Rough figures, taken from calculations and perturbed at random.

For the barrier height for electrons going from Si to Si0.75Ge0.25 of the Si0.75Ge0.25-on-Si(110) heterojunction (remark: the alloy is an ordered stand-in), approximate DFT (r2SCAN) yields 0.1 eV.
Note that the approximate hybrid DFT (HSE06) barrier height for electrons going from Si to Ge for the interface of Ge on Si(001) is 0.3 eV.
The short answer is that the approximate DFT (r2SCAN) barrier height for electrons going from Si to Ge for the interface of Ge on Si(110) is about 0.2 eV.
For the In0.25Ga0.75N-on-GaN(0001) heterointerface, the barrier height for electrons going from GaN to In0.25Ga0.75N at the approximate DFT (r2SCAN) level of theory is about -0.6 eV.
The approximate DFT (r2SCAN) barrier height for electrons going from GaAs to Al0.5Ga0.5As for the Al0.5Ga0.5As-on-GaAs(001) heterointerface is about 0.09 eV.
